| crystal | space group | method | result |
|---|---|---|---|
| Ag₇Ga₄ZnSc₁₄Mg₂ | Imm2 | ML-r2SCAN | imaginary part of the interband dielectric function at 5 eV 7.02 |
| CsZnAlTe3 | P-3 | ML-r²SCAN+rVV10 | Debye temperature from the mean phonon frequency 235 K |